Estimates, from a fitted model

# ML-estimated bandgap [electron-volts]; ML-estimated volume per atom [Å^3]; ML-estimated melting temperature [K]; ML-estimated enthalpy of formation from the elements [eV per atom]; ML-estimated Debye temperature θ_D [K]
GaAs0.95N0.05 = 1.2 22.0 1386 -0.39 345
Pr0.1La1.9NiO4 (space group Cmce) = 3.8 13.46 2127 -3.0 394
Zn0.09Ga0.8Sb0.91Te0.2 = 0.75 29.1 909 -0.24 248
SrFBiO2 = 3.4 16.86 1396 -2.5 252
Na0.92Li0.08S = 2.3 22.4 813 -1.0 292
HgCl0.94Br0.06 = 3.3 27.5 518 -0.68 117
ZnCu2P2S6 = 2.5 19.45 991 -0.47 281
GdBiPd0.75Pt0.25 = 0.05 24.8 1537 -1.0 208
AgAuSe4 = 0.67 23.1 831 -0.07 181
I2Se5Zn6 = 2.7 25.5 1336 -0.8 208
Cd2.75Fe0.25O4 (space group Fd-3m) = 2.0 13.45 1368 -1.3 326
ErKSe4 = 1.7 27.0 1187 -1.3 207
Rb0.8K0.2GeBiS4 = 2.0 27.1 937 -0.69 190
KO8RuS2 = 2.2 13.42 942 -1.6 338
indium antimonate = 3.5 11.87 1873 -1.8 498
Hf3K2O10Pr2 = 5.1 14.42 2379 -3.5 447
Na2HC3F3O3 = 4.7 11.95 461 -1.6 287
Pt0.75Ir0.25O2 = 1.0 11.01 1549 -0.65 376
ErMgOP = 2.3 16.72 2217 -2.4 419
GeHgK2Te4 = 1.1 33.1 889 -0.60 135
K2.94Na0.06CrC6N6 = 3.8 18.87 674 -0.21 228
Na0.8Ag0.2Br = 4.4 26.8 750 -1.6 189
In2Na2SiTe6 = 1.8 33.7 814 -0.55 140
TlAs0.95Pr0.05Se2 = 1.3 27.5 693 -0.30 144